Machine-learning estimates, not calculations

crystal & space group & system & theory & result \\
\hline
HfZrO4 & Pc & Mg on Zr's site next to W on Hf's site, an ordered alloy & ML-estimated HSE06 hybrid DFT & association energy (positive if bound) for (Mg_Zr–W_Hf)′ formed from Mg_Zr′′ + W_Hf^{•} 0.55 eV \\
monoclinic HfO2 & - & Hf-site Ti adjacent to Hf-site Nb & ML-predicted HSE06 hybrid DFT & association energy (positive if bound) for Fermi energy at mid-gap 0.08 eV \\
corundum (Al2O3) & - & N interstitial adjacent to Al-site P & estimated HSE06 hybrid DFT & association energy (positive if bound) for neutral pair from neutral constituents 2.89 eV \\
monoclinic ZrO2 & - & F interstitial adjacent to O-site As & ML-estimated HSE06 hybrid DFT & association energy (positive if bound) for (As_O–F_i)^{•••••} formed from As_O^{•••••} + F_i^{×} 1.65 eV \\
diamond cubic Si & Fd-3m & substitutional Sr adjacent to substitutional N & surrogate HSE06 hybrid DFT & association energy (positive if bound) for (N_Si–Sr_Si)^{×} formed from N_Si^{×} + Sr_Si^{×} 2.51 eV \\
4H-SiC & P63mc & Bi on C's site next to S on C's site & surrogate HSE06 hybrid DFT & association energy (positive if bound) for (Bi_C–S_C)^{•••} formed from Bi_C^{•} + S_C^{••} -0.76 eV \\
zincblende CdTe & - & Cl interstitial adjacent to Cd-site Sc & estimated HSE06 hybrid DFT & association energy (positive if bound) for (Sc_Cd–Cl_i)^{×} formed from Sc_Cd^{•} + Cl_i′ 0.54 eV \\
α-quartz SiO2 & P3221 & Si-site Zn adjacent to O-site Ga & ML-HSE06 hybrid DFT & association energy (positive if bound) for neutral pair from neutral constituents 6.63 eV \\